Rough figures, taken from calculations and perturbed at random

At the approximate DFT (r2SCAN) level, Co diffusing interstitially in hexagonal boron nitride (q = +1, unpaired electrons: 2) shows a (0 0 1) in-plane migration barrier of 1 eV.
According to approximate hybrid DFT (HSE06), Hf migration by the interstitial mechanism in LiTaO3 [R3c] (rhombohedral, charge +4) has a (0 0 1) in-plane migration barrier of 4.62 eV.
According to approximate DFT (r2SCAN), W migration by the interstitial mechanism in La2O3 [P-3m1] (hexagonal, charge +6) has a (0 0 1) in-plane migration barrier of 1.84 eV.
According to approximate DFT (r2SCAN), vacancy-assisted diffusion of substitutional Si on Ti sites in rock-salt titanium nitride (remark: The lowest form has the vacancy as far from the guest as the definition allows, so they may repel, and be kept together only by the definition) has a 3D migration energy barrier E_m of 3.56 eV.
According to approximate hybrid DFT (HSE06), vacancy-assisted diffusion of substitutional S on As sites in ordered zinc-blende InGaAs2 (q = +2) (remark: The search reached its limit of time before it had tried every likely hop, so a lower path is likelier than usual; The guest and the vacancy have formal charges of one sign, so they may repel, and be kept together only by the definition) has a migration barrier E_m in the [0 1 0] direction of 2.69 eV.